At the ML-r2SCAN+rVV10 level, antimony trisulfide (100)/SrGa$_{4}$ (103) (remark: this method failed a lab check) shows a work of separation per unit area of 0.7 J m⁻².
According to ML-r2SCAN meta-GGA, a-SiO$_{2}$/(Cs,Gd)O$_{x}$/a-HfO$_{2}$ (Cs:Gd = 75:25 in the interlayer) (remark: a learned potential made the glass; this method failed a lab check; the HfO2 is largely crystalline) has a ΔV$_{T}$ of -1.77 V.
At the ML-r2SCAN+rVV10 level, rhombohedral Yb$_{6}$In$_{2}$As$_{2}$S$_{5}$ [R$\bar{3}$m, No. 166] shows a K$_{0}$ of 64 GPa.
According to ML-r2SCAN with hybrid band edges, the amorphous samarium nitride/germanium insulator-semiconductor interface (remark: a learned potential made the glass; this method failed a lab check; 4f levels left out) has a conduction band offset of SmN with respect to Ge of 0.7 eV.
At the ML-r2SCAN meta-GGA level, amorphous La$_{0.43}$Mg$_{0.27}$Ta$_{0.16}$Si$_{0.14}$O$_{1.6}$ (remark: a learned potential made the glass) shows an estimated bandgap energy with band tails included of 4.2 eV.
At the ML-r2SCAN+rVV10 with HSE06 band edges level, copper indium sulfide (101) covered by BaSiN$_{2}$ (010) shows a valence band offset of BaSiN$_{2}$ with respect to CuInS$_{2}$ of 0.6 eV.
According to ML-r2SCAN meta-GGA, the amorphous zirconia–crystalline Au$_{3}$Pt interface (remark: a learned potential made the glass; this method failed a lab check) has an EWF of 5.1 eV.
According to ML-r2SCANh, orthorhombic Er$_{2}$SnO$_{5}$ [Pnma, No. 62] has a static dielectric constant κ of 15.
At the ML-r2SCAN meta-GGA level, a-SiO$_{2}$/(Nd,Ti)O$_{x}$/a-HfO$_{2}$ (Nd:Ti = 75:25 in the interlayer) (remark: a learned potential made the glass; this method failed a lab check; the HfO2 is largely crystalline) shows a ΔV$_{T}$ of -0.43 V.
At the ML-r2SCAN+rVV10 level, a (10$\bar{1}$)-oriented monoclinic La$_{2}$Ru surface [C2/m, No. 12] shows a work function φ of 2.6 eV.
At the ML model of the study of adsorption in HSE06+D4 (starting from r2SCAN's structures) level, a (11$\bar{2}$)-oriented monoclinic Dy$_{2}$Cu$_{2}$Ni$_{3}$B$_{2}$Ru$_{3}$ surface [Cm, No. 8] shows an energy of adsorption of sulfur from D4-corrected HSE06 of -2.9 eV.
According to ML-PBE0, orthorhombic Ba$_{4}$ZnO$_{5}$ [Imm2, No. 44] (remark: without LO-TO splitting) has an ω$_{max}$(Γ) of 491 cm^-1.
At the ML-r2SCAN meta-GGA level, tetragonal AcNi$_{2}$Ge$_{2}$ [I4/mmm, No. 139] shows a G-modulus of 43 GPa.
At the ML-r2SCAN meta-GGA level, monoclinic Sc$_{2}$Ga$_{2}$CuGeC [P2$_{1}$/m, No. 11] shows a ħω_p of 3.6 eV.
According to ML-r2SCAN meta-GGA, CsRhSeS [Cc] (remark: without LO-TO splitting) has an ω$_{max}$(Γ) of 363 cm^-1.
At the ML-r2SCAN meta-GGA level, orthorhombic Ca$_{3}$Nb$_{2}$O$_{11}$ [Pmmn, No. 59] shows an effective mass of electrons of 3 m_e.
At the ML-r2SCAN meta-GGA level, amorphous La$_{0.45}$Zr$_{0.23}$Hf$_{0.19}$Bi$_{0.13}$O$_{1.71}$ (remark: a learned potential made the glass) shows a zero-frequency dielectric constant of 24.
According to ML-HSE06 hybrid DFT, orthorhombic AgYBa$_{6}$S$_{8}$ [Immm, No. 71] has a formation energy from the elements of -2.1 eV/atom.
At the ML-r2SCAN+rVV10 level, a (100)-oriented tetragonal Cd$_{2}$SeS surface [I$\bar{4}$2d, No. 122] (from the bulk band edges) shows an ionization potential (IP) of 6.0 eV.
According to ML-r2SCAN meta-GGA, orthorhombic YAl$_{2}$Sb$_{3}$ [Imm2, No. 44] (temperature: 300) has a directionally averaged lattice thermal conductivity κ$_{l}$ at 300 K for a monoisotopic composition (Peierls–Boltzmann equation, r2SCAN) of 5 W/(m K).
According to ML-r2SCAN meta-GGA, a dilute Ba dopant in hexagonal Nb [P6$_{3}$/mmc, No. 194] has an enthalpy of dissolution of the solute from its elemental form of 4.2 eV.
At the ML-r2SCAN meta-GGA level, hexagonal Ca$_{2}$Sn$_{3}$O$_{8}$ [P6$_{3}$mc, No. 186] shows a hole effective mass m$_{p}$* of 8 m_e.
At the ML-r2SCAN+rVV10 level, diplatinum silicide (112)/LaCuO$_{3}$ (01$\bar{1}$2) (remark: this method failed a lab check) shows a work of separation per unit area of 3.1 J m⁻².
According to ML-r2SCAN+rVV10 with HSE06 band edges, indium at an interstitial site in rhombohedral GaAlSb$_{2}$ [R3m, No. 160] (growth conditions giving the lowest defect formation energy) (remark: further charges may be stable) has a formation energy for E$_{F}$ in the middle of the band gap of 2.4 eV.